Q: What does ML-PBEsol give for GdPt2Si2 in P4/nmm?
A: The phonon-limited resistivity at 300 K is 35.9 μΩ cm.

Q: What does ML-PBEsol give for Sc3P2Te in P63/mmc?
A: The phonon-limited resistivity at 300 K is 18.0 μΩ cm.

Task: estimate the ML-r²SCAN result for HfZnGa2 in I4/mmm.
Answer: phonon-limited resistivity at 300 K 13.3 μΩ cm

Q: What does ML-r²SCAN give for YHf6Tl3Ru4 in I-4m2?
A: The phonon-limited resistivity at 300 K is 50 μΩ cm.

Task: estimate the ML-r²SCAN result for TiV5Pd2 in P-4m2.
Answer: phonon-limited resistivity at 300 K 87 μΩ cm

Q: What does ML-r²SCAN give for HfP3Pd12Pt6 in R-3?
A: The phonon-limited resistivity at 300 K is 43.5 μΩ cm.

Q: What does ML-r²SCAN give for Sc6Be3AlB2Mo6 in R-3m?
A: The phonon-limited resistivity at 300 K is 80 μΩ cm.

Q: What does ML-PBEsol + SOC give for Nb2Se in P6_3/mmc?
A: The phonon-limited resistivity at 300 K is 62 μΩ cm.